Machine-learning estimates, not calculations

Within ML-predicted r2SCAN+rVV10, a film of tetragonal ZrAl3(001) on cubic ZnS(100) (remark: this method failed a lab check: work of separation) is found to have a work of separation of 1.77 J/m².
a film of cubic TiC(100) on cubic Rb2O(100) was studied in ML-predicted r2SCAN+rVV10 (remark: this method failed a lab check: work of separation), where its work of separation equals 0.38 J/m².
Within ML-predicted r2SCAN+rVV10, P6422 TaSi2(10-10) on Fm-3m PbTe(100) (remark: this method failed a lab check: work of separation) is found to have a work of separation of 1.4 J/m².
Within ML-predicted r2SCAN+rVV10, Fm-3m Rh(111) on R-3m Bi(01-12) is found to have a work of separation of 2.73 J/m².
a film of ζ-Fe2N-type W2C(111) on tetragonal SrO2(001) was studied in ML-predicted r2SCAN+rVV10 (remark: this method failed a lab check: work of separation), where its work of separation equals 3.99 J/m².
Os(0001) on NbB(111) (CrB structure) was studied in ML-predicted r2SCAN+rVV10 (remark: this method has passed no lab check, and failed one on pairs that react), where its work of separation equals 5.34 J/m².
Within ML-predicted r2SCAN+rVV10, Fm-3m Li2Te(110) on Pnma PbCl2(100) is found to have a work of separation of 0.53 J/m².
P42/mnm MoO2(100) on I4/mmm ZrH2(101) was studied in ML-predicted r2SCAN+rVV10, where its work of separation equals 2.18 J/m².
a film of cubic LaRh2(110) on cubic TiC(100) was studied in ML-predicted r2SCAN+rVV10, where its work of separation equals 2.79 J/m².
I4/mcm W2B(101) on P42/mnm CrO2(101) was studied in ML-predicted r2SCAN+rVV10, where its work of separation equals 3.45 J/m².
TiAl(101) on a ZrO2(101) (tetragonal zirconia type) substrate was studied in ML-predicted r2SCAN+rVV10 (remark: this method failed a lab check: a work of adhesion's change between two substrates), where its work of separation equals 1.66 J/m².
a film of rhombohedral Sr3P2O8(0001) on cubic NaCl(100) was studied in ML-predicted r2SCAN+rVV10, where its work of separation equals 0.4 J/m².
Within ML-predicted r2SCAN+rVV10, a film of tetragonal SrGa4(103) on cubic Ir(110) is found to have a work of separation of 3.65 J/m².
Within ML-predicted r2SCAN+rVV10, a film of tetragonal Cu2HgSiTe4(001) on cubic CsPbBr3(100) is found to have a work of separation of 0.41 J/m².
Within ML-predicted r2SCAN+rVV10, a film of α-Al(100) on rhombohedral RbLuS2(10-14) (remark: this method failed a lab check: work of separation) is found to have a work of separation of 0.47 J/m².
Within ML-predicted r2SCAN+rVV10, a film of hexagonal Ho(10-10) on cubic YIr2(110) is found to have a work of separation of 4.16 J/m².
Within ML-predicted r2SCAN+rVV10, a film of orthorhombic CrB(021) on orthorhombic Ni3B(001) is found to have a work of separation of 5.85 J/m².
a film of cubic ZrIr3(100) on cubic GaSb(100) was studied in ML-predicted r2SCAN+rVV10 (remark: this method failed a lab check: work of separation), where its work of separation equals 3.3 J/m².
I-42d CuBSe2(110) on P-3m1 MgI2(0001) was studied in ML-predicted r2SCAN+rVV10, where its work of separation equals 0.19 J/m².
a film of D03-ordered Fe3Al(100) on face-centered cubic Rh(100) was studied in ML-predicted r2SCAN+rVV10, where its work of separation equals 4.94 J/m².
a film of L12-ordered CuAu3(110) on hexagonal Nb2GaC(0001) was studied in ML-predicted r2SCAN+rVV10, where its work of separation equals 3.93 J/m².
a film of orthorhombic CoB(110) on L12 ThRh3(100) was studied in ML-predicted r2SCAN+rVV10, where its work of separation equals 4.81 J/m².
a film of orthorhombic YGe3(010) on cubic InP(110) was studied in ML-predicted r2SCAN+rVV10 (remark: this method failed a lab check: work of separation), where its work of separation equals 1.6 J/m².
Pm-3m CuAu3(100) on Fd-3m NdPt2(111) was studied in ML-predicted r2SCAN+rVV10, where its work of separation equals 3.08 J/m².